Surrogate-model predictions

Task: estimate the surrogate r2SCAN+rVV10 result for Pnma Ca2GeO4(010) on R-3 ZnSnF6(01-12).
Answer: interfacial work of separation 1.14 J/m^2

Q: What does surrogate r2SCAN+rVV10 give for a Rh2P(111)/CuInO2(01-12) junction (remark: this method failed a lab check: work of separation)?
A: The interfacial work of separation is 1.38 J/m^2.

Task: estimate the surrogate r2SCAN+rVV10 result for a CaPtF6(11-20)/AgGaTe2(101) junction.
Answer: interfacial work of separation 0.64 J/m^2

Task: estimate the surrogate r2SCAN+rVV10 result for Os(0001) on a BeAl2O4(100) substrate (remark: this method failed a lab check: a work of adhesion's change between two substrates).
Answer: interfacial work of separation 1.57 J/m^2

Task: estimate the surrogate r2SCAN+rVV10 result for a CoGe(001)/Ta2GaC(0001) junction.
Answer: interfacial work of separation 4.5 J/m^2

Task: estimate the surrogate r2SCAN+rVV10 result for Pm-3m YZn(100) on Fm-3m BaSe(100) (remark: this method failed a lab check: work of separation).
Answer: interfacial work of separation 0.84 J/m^2

Q: What does surrogate r2SCAN+rVV10 give for a PrOBr(001)/NaYS2(0001) junction?
A: The interfacial work of separation is 0.24 J/m^2.

Q: What does surrogate r2SCAN+rVV10 give for a PtSn(10-10)/B(11-20) junction (remark: this method failed a lab check: work of separation)?
A: The interfacial work of separation is 2.12 J/m^2.

Task: estimate the surrogate r2SCAN+rVV10 result for a WS2(0001)/MgB4(001) junction.
Answer: interfacial work of separation 0.59 J/m^2

Q: What does surrogate r2SCAN+rVV10 give for P42/mnm MgH2(100) on R3m GeTe(11-20)?
A: The interfacial work of separation is 0.68 J/m^2.

Task: estimate the surrogate r2SCAN+rVV10 result for a MgB2(10-11)/AuSn4(010) junction.
Answer: interfacial work of separation 1.36 J/m^2

Q: What does surrogate r2SCAN+rVV10 give for Sb(0001) on BeAl2O4(101) (olivine structure) (remark: this method failed a lab check: a work of adhesion's change between two substrates)?
A: The interfacial work of separation is 0.39 J/m^2.

Q: What does surrogate r2SCAN+rVV10 give for a ThNi2(10-10)/RbTbS2(10-14) junction (remark: this method failed a lab check: work of separation)?
A: The interfacial work of separation is 1.64 J/m^2.

Task: estimate the surrogate r2SCAN+rVV10 result for Cmcm CaTi2O4(010) on Cmcm Zr3AlN(001).
Answer: interfacial work of separation 3.05 J/m^2

Q: What does surrogate r2SCAN+rVV10 give for a monoclinic MoO2(010)/Ta2C(01-11) junction?
A: The interfacial work of separation is 2.57 J/m^2.

Task: estimate the surrogate r2SCAN+rVV10 result for a PtSn2(111)/Mg3Sb2(0001) junction (remark: this method failed a lab check: work of separation).
Answer: interfacial work of separation 1.39 J/m^2